β-Al0.75In0.5Ga0.75O3/β-Al0.75In0.25GaO3 heterostructure grown on β-Al1.25Ga0.75O3(010) / an ML model of a dielectric-dependent hybrid+SOC (remark: this method failed a lab check) / valence band step from β-Al0.75In0.25GaO3 to β-Al0.75In0.5Ga0.75O3 0.1 eV
Si0.7Ho0.3O1.85/4H-SiC heterojunction / ML-r2SCAN with hybrid band edges (remark: a learned potential made the glass; this method failed a lab check; 4f levels left out) / conduction band step from 4H-SiC to Si0.7Ho0.3O1.85 2.1 eV